- K<sub>2</sub>Pr<sub>4</sub>O<sub>2</sub>Cl<sub>9</sub> (space group P2<sub>1</sub>/m), O interstitial: ML-r2SCAN with HSE06 band edges (remark: further charges may be stable; 4f levels left out) (+/0) charge transition level above the VBM 0.13 eV